Machine-learning estimates for possibly hypothetical materials (not first-principles results):

an ML model of a dielectric-dependent hybrid+SOC predicts that β-Al0.5In0.25Ga1.25O3/β-AlGaO3 on β-Al0.75Ga1.25O3(−201) (remark: this method failed a lab check) has a CBO (second layer − the first layer) of 0.63 eV.